Values estimated by a neural network for materials that may not exist (not calculations).

TiPt8/3C-SiC(001); ML-r2SCAN with HSE06 band edges (remark: this method failed a lab check); electron barrier: 0.73 eV
Ba2PdZnAl6 (space group R-3m, no. 166); ML-r2SCAN; bulk modulus: 59 GPa